Machine-learning estimates for real and hypothetical materials (not calculations)

We ran ML-r2SCAN+U on O<sub>12</sub>P<sub>3</sub>V<sub>2</sub> (P422, No. 89) and found that its bulk elastic modulus is 70 GPa.
We ran ML-r2SCAN+rVV10 on a neutral Va<sub>Ge</sub> center in AlGa<sub>6</sub>GeS<sub>9</sub>Te (P-6m2, No. 187) (in the germanium-rich limit) and found that its formation enthalpy is 0.60 eV.
We ran ML-r²SCAN on Au<sub>2</sub>Ge<sub>9</sub>W<sub>11</sub> (R-3m, No. 166) and found that its bulk elastic modulus is 194 GPa.
When Cr<sub>2</sub>Li<sub>2</sub>O<sub>19</sub>Ra<sub>2</sub>Sr<sub>2</sub>Ti<sub>4</sub> (P-1, No. 2) is calculated with an ML model of an optimally tuned hybrid with spin-orbit coupling, the predicted bandgap energy is 3.81 eV.
We ran ML-r2SCAN+rVV10 on the Bi<sub>2</sub>Ca<sub>2</sub>Sr (01-11) surface (P-3m1, No. 164) (from the bulk band edges) and found that its ionization energy is 3.59 eV.
We ran ML-r2SCAN+rVV10 on Mg<sub>5</sub>Sb<sub>4</sub>Sr (P-3m1, No. 164) (remark: without LO-TO splitting) and found that its highest Γ-point phonon frequency is 257 cm-1.
When AgBa<sub>4</sub>KO<sub>6</sub> (Cmcm, No. 63) is calculated with ML-r2SCAN+U, the predicted bandgap energy is 1.75 eV.
When ScP/c-BN(001) is calculated with ML-r2SCAN with HSE06 band edges (remark: this method failed a lab check), the φ<sub>Bn</sub> is 3.47 eV.